| Crystal | Functional | Remark | Valence band offset ΔEv (positive if lower in In0.9375Al0.0625P) [eV] |
|---|---|---|---|
| GaAs0.75Sb0.25/In0.9375Al0.0625P heterojunction grown on GaAs(001) | ML-HSE06 + spin-orbit coupling | this method failed a lab check | 0.73 |